# Surrogate-model predictions for real and hypothetical materials (not calculations)

According to ML-r²SCAN, the interface between Nb3Sc and ZrO2, with 2 O/nm² at the interface (remark: a learned potential made the glass) has an unrelaxed interfacial separation energy per unit area of 4.12 J/m2. At the ML-r2SCAN+rVV10 level, HfP2O7 (P21) shows a predicted bandgap energy of 6.11 eV.